Estimates for ideal, clean interfaces

- chalcopyrite-type ZnSnSb₂(110) covered by orthorhombic Ag₃Sn(001): surrogate r2SCAN+rVV10 (remark: this method failed a lab check: work of separation) work of separation 0.92 J/m²
- hexagonal BaAgP(101̄0) covered by tetragonal Ta₂Si(211): surrogate r2SCAN+rVV10 (remark: this method failed a lab check: work of separation) work of separation 1.8 J/m²
- tetragonal YSi₂(101) covered by orthorhombic FeAl₃Si₂(100): surrogate r2SCAN+rVV10 work of separation 1.99 J/m²
- hexagonal YSi₂(112̄0) covered by orthorhombic LaRh(010): surrogate r2SCAN+rVV10 work of separation 1.86 J/m²
- TaN-terminated Ta₂N(101̄1) (ε-Fe2N structure) covered by Tl(0001): surrogate r2SCAN+rVV10 (remark: this method has passed no lab check, and failed one on pairs that react) work of separation 1.43 J/m²
- Cmcm ScGe(010) on I41/amd TiO2(112): surrogate r2SCAN+rVV10 (remark: this method failed a lab check: work of separation) work of separation 1.82 J/m²
- MoN(101̄1) (δ-MoN structure) covered by Zn(0001): surrogate r2SCAN+rVV10 (remark: this method has passed no lab check, and failed one on pairs that react) work of separation 2.16 J/m²
- cubic GaAs(111)B covered by tetragonal Pt₂Si(101): surrogate r2SCAN+rVV10 (remark: this method failed a lab check: work of separation) work of separation 2.13 J/m²
- orthorhombic Na₂S₅(011) covered by face-centered cubic Ni(100): surrogate r2SCAN+rVV10 (remark: this method failed a lab check: work of separation) work of separation 2.78 J/m²
- cubic Laves phase ZrW₂(100) covered by orthorhombic Pd₇Se₄(010): surrogate r2SCAN+rVV10 work of separation 4.46 J/m²
- Fd-3m LaRh2(110) on Cmcm La3TaO7(001): surrogate r2SCAN+rVV10 (remark: this method failed a lab check: work of separation) work of separation 1.73 J/m²
- P4/mbm Ta3B2(111) on P4/mbm Nb3Si2(100): surrogate r2SCAN+rVV10 work of separation 4.72 J/m²
- MoSi₂(110) (molybdenum disilicide structure) covered by La(111): surrogate r2SCAN+rVV10 (remark: this method has passed no lab check, and failed one on pairs that react) work of separation 2.71 J/m²
- hexagonal WSe₂(0001) covered by D019 Ti₃Al(101̄0): surrogate r2SCAN+rVV10 (remark: this method failed a lab check: work of separation) work of separation 1.31 J/m²
- cubic antiperovskite Sr₃BiN(110) covered by hexagonal Ti(101̄0): surrogate r2SCAN+rVV10 (remark: this method failed a lab check: work of separation) work of separation 1.53 J/m²
- Pm-3m MgAu(100) on Fm-3m Li3Sb(111): surrogate r2SCAN+rVV10 (remark: this method failed a lab check: work of separation) work of separation 1.27 J/m²